ML estimates for possibly hypothetical materials

crystal; space group; theory; predicted band gap including spin-orbit coupling [eV]
Ta6Ir7In16; Fm-3m; ML-DFT (r2SCAN); 0.0